## Zr<sub>4</sub>Ta<sub>6</sub>CuC<sub>6</sub> in Pm, no. 6
ML-r2SCAN meta-GGA results
percentage of solar radiation absorbed by an opaque slab: 46.4 %